Surrogate-model predictions (not calculations)

Cs2MgTe2O2F2 (P2_1, #4) | ML-r2SCAN+rVV10 | estimated E_gap 2.27 eV
AgCr2Si2 (P4/mbm, #127), (210) surface | ML-DFT (r2SCAN) | E_vac − EF 4.49 eV
Na3LuSi2O7 (P6_3/m, #176) | ML-r2SCANh | E_f -2.94 eV atom⁻¹
CaZrPt (P4/nmm, #129), (100) surface | ML-RPBE | energy of adsorption of OH (GGA-RPBE) -2.18 eV
a-Al21Ge16As5S58 | ML-r2SCAN+D3 (remark: a learned potential made the glass) | estimated band gap (tail states excluded) 2.38 eV
Ac2SmHg2AsO8 (P-1) | ML-DFT (r2SCAN) | clamped-ion dielectric permittivity ε(∞) 4.34
Sr3Mo2O9 (P21/m) | ML-hybrid DFT (HSE06) | estimated E_gap 4.03 eV
MgGeO3 (magnesium metagermanate) (Cmcm, #63), boron in an interstitial position | an ML model of the study of a defect (r2SCAN, against HSE06's band edges) (remark: further charges may be stable) | formation energy of the defect with the Fermi level at mid-gap, under growth conditions that favour it 1.77 eV
Li2PtTeO6 (Pnn2) | ML-DFT (r2SCAN) | conduction-band effective mass 1.79 m_0
KTlBa5Nb8O26 (Cm, #8), (021) surface | ML-DFT (PBEsol) | surface energy per unit area 0.79 J/m2
Mg6Zn2Si3GeO12 (P6_3/mmc, #194) | ML-DFT (r2SCAN) | shear modulus G 70 GPa
Gd10S19 (P4_2/n, #86) | ML-DFT (r2SCAN) | shear modulus G 47.4 GPa
MgMnTi2O6 (R3) | ML-hybrid DFT (HSE06) | E_f -2.93 eV atom⁻¹
HfVO4F (P4/n, #85), at 300 K | ML-r2SCAN+rVV10 | lattice thermal conductivity without isotope scattering 4.3 W m-1 K-1
Ni2O(SO4) (C2/m, #12) | ML-DFT (r2SCAN) | conduction-band effective mass 14.6 m_0
BaSrPb4O6 (Pnma) | ML-DFT (r2SCAN) | conduction-band effective mass 0.68 m_0
CsSrBiO3 (P2_13, #198), temperature: 300 | ML-DFT (r2SCAN) | direction-averaged phonon thermal conductivity of the isotopically pure crystal at 300 K from the Boltzmann transport equation with r2SCAN 0.82 W m-1 K-1
amorphous 88.9ZrO2-6.7Al2O3-4.4Ta2O5 (mol%) | ML-r2SCAN+rVV10 (remark: a learned potential made the glass) | formation energy E_f -3.57 eV atom⁻¹
YAl3C3 (Pnma, #62) | ML-DFT (r2SCAN) | shear modulus G 144 GPa
Ta2MoB2 (P4/mbm, #127), (201) surface | ML-DFT (r2SCAN) | r2SCAN-calculated adsorption energy E_ads for CO -2.18 eV
Ge2Si2BrCl (P-3m1, #164) | ML-r2SCANh | estimated E_gap 1.55 eV
NaHgScSe3 (P-1) | ML-r2SCANh | static εr 18.8
a-Ge20Ga11S69 | ML-hybrid DFT (HSE06) (remark: a learned potential made the glass) | estimated band gap (tail states excluded) 2.81 eV
a-Ge13As9S78 | an ML model of a learned potential | dens. 2.35 g/cm3